# Neural-network predictions for materials that may not exist (not simulated directly)

[ML-r²SCAN+rVV10 with HSE06 band edges] SrZnF4(001) covered by ScPdSb(100), coincidence cell 2: valence-band offset (film minus the substrate) = 6.55 eV
[ML-DFT-r2SCAN] GaMnCuS3 (Cm, No. 8), (010) slab: ΔE_S* (r2SCAN) = 0.20 eV
[ML-DFT-r2SCAN] Fe2K3O7Br (P63/mmc, No. 194): high-frequency relative permittivity = 3.06
[ML-DFT-r2SCAN] SnMg2SiAs4 (I-4, No. 82): G = 28.4 GPa
[ML-r²SCAN+rVV10 with HSE06 band edges] Im-3m Nb(110) on F-43m ZnS(110) (remark: this method failed a lab check): n-type Schottky barrier height = 0.82 eV
[ML-DFT-HSE06] Ca3Te2 (Ibam): predicted band gap E_g = 0.00 eV
[ML-DFT-r2SCAN] Rh3Pd3Sn3Ni12Fe (F-43m, No. 216): formation enthalpy = -0.11 eV per atom
[ML-DFT-r2SCAN] Cr6KGe4 (P-6m2, No. 187): G = 50 GPa